{"compound": "Pb₂SrS₃", "space_group": "Immm", "system": "neutral strontium-site vacancy, strontium chemical potential at its upper limit", "method": "ML-DFT (r2SCAN)", "formation energy [eV]": 6.44}
{"compound": "InRh₄Mg₅", "space_group": "P4/mmm", "method": "ML-DFT (r2SCAN)", "ΔE_f [eV per atom]": -0.46}
{"compound": "ML WSi₂N₄ on a Cu (100) electrode", "method": "ML-r2SCAN+rVV10 with HSE06 band edges", "remark": "this method failed a lab check", "E_c − E_F at the interface [eV]": 0.69}
{"compound": "Sn₂Zn₂Sb₃P", "space_group": "C2", "system": "chromium dopant on a tin site", "method": "ML-hybrid DFT (HSE06)", "remark": "further charges may be stable", "acceptor ionization energy (0/-) [eV]": 0.14}
{"compound": "ThNi₂ (101̄1) grown on Ba₃GeO (010)", "method": "ML-r2SCAN+rVV10", "remark": "this method failed a lab check", "ideal work of separation [J/m²]": 1.31}
{"compound": "Hf(0001) on LiTaO3(10−10) (lithium niobate structure)", "method": "ML-r2SCAN+rVV10 with HSE06 band edges", "E_c − E_F at the interface [eV]": 0.66}
{"compound": "Si (111) grown on Rb₂SnCl₆ (111)", "method": "ML-r2SCAN+rVV10", "remark": "this method failed a lab check", "ideal work of separation [J/m²]": 0.94}
{"compound": "RuAl (110) in contact with Ti₅Si₃ (101̄0)", "method": "ML-r2SCAN+rVV10", "remark": "this method failed a lab check", "ideal work of separation [J/m²]": 4.34}
{"compound": "a-In–Ge–Se (6 at.% In, 20 at.% Ge and 74 at.% Se)", "method": "ML-r2SCAN+rVV10", "remark": "a learned potential made the glass", "formation energy E_f [eV per atom]": -0.18}
{"compound": "Ba₄As₂O (001) deposited on SiS₂ (010)", "method": "ML-r2SCAN+rVV10 with HSE06 band edges", "valence band offset of the film with respect to the substrate [eV]": 3.24}
{"compound": "VAg₂KS₄", "space_group": "I4̄2m", "method": "ML-DFT (r2SCAN)", "shear modulus [GPa]": 11.2}
{"compound": "Ba₃NiTa₂O₉ (barium nickel tantalate)", "space_group": "P6₃mc", "method": "ML-r2SCAN+U", "electron effective mass [m_e]": 2.30}
{"compound": "orthorhombic yttrium orthochromite (100) surface", "system": "from the bulk band edges", "method": "ML-hybrid DFT (HSE06)", "IP [eV]": 6.38}
{"compound": "Ti₂K₂Si₂O (114) surface", "space_group": "I4/mmm", "method": "ML-DFT (r2SCAN)", "adsorption energy E_ads of S at the r2SCAN level [eV]": -2.36}
{"compound": "InAs0.9375Sb0.0625/InAs0.6875P0.3125 on In0.9375Ga0.0625P(110)", "method": "ML-HSE06 with spin–orbit coupling", "remark": "this method failed a lab check", "conduction band offset of the second layer with respect to the first layer [eV]": 0.14}
{"compound": "AsO₂S", "space_group": "Cmcm", "method": "ML-r2SCAN+rVV10", "predicted bandgap [eV]": 1.29}